Estimated by a model fitted to DFT

Zr$_{5}$Si$_{3}$(10-10) on top of ScNiBi(110) was studied in ML-predicted r²SCAN+rVV10 (remark: this method failed a lab check: work of separation), where its work of separation equals 2.7 J/m².
Within ML-predicted r²SCAN+rVV10, Pbam Pb3O4(100) on P-3m1 Ho2O2Se(0001) is found to have a work of separation of 0.8 J/m².
I4/mcm Co2B(211) on Fm-3m TiN(100) was studied in ML-predicted r²SCAN+rVV10, where its work of separation equals 2.2 J/m².
Within ML-predicted r²SCAN+rVV10, Fm-3m HgF2(100) on F-43m GaAs(100) is found to have a work of separation of 2.2 J/m².
Cu$_{3}$VSe$_{4}$(100) on top of Si(100) was studied in ML-predicted r²SCAN+rVV10, where its work of separation equals 0.9 J/m².
TbHg(111) on top of TiW(100) [bcc (100)] was studied in ML-predicted r²SCAN+rVV10, where its work of separation equals 3 J/m².
tetragonal MoO$_{2}$(101) on top of Nb$_{2}$B$_{3}$(010) was studied in ML-predicted r²SCAN+rVV10, where its work of separation equals 3.5 J/m².
Within ML-predicted r²SCAN+rVV10, GaSb(111)A on top of cubic GeTe(111) is found to have a work of separation of 0.8 J/m².
Within ML-predicted r²SCAN+rVV10, Sr$_{3}$SnO(100) on top of Si$_{2}$CN$_{4}$(100) (remark: this method failed a lab check: work of separation) is found to have a work of separation of 1.8 J/m².
K$_{3}$OI(100) on top of BaF$_{2}$(111) was studied in ML-predicted r²SCAN+rVV10, where its work of separation equals 0.6 J/m².
Within ML-predicted r²SCAN+rVV10, Ni$_{2}$Ge(001) on top of SiO$_{2}$(110) [I-42d] (remark: this method failed a lab check: work of separation) is found to have a work of separation of 1.8 J/m².
Within ML-predicted r²SCAN+rVV10, FeP$_{2}$(101) on top of MgBe$_{2}$N$_{2}$(10-11) is found to have a work of separation of 0.9 J/m².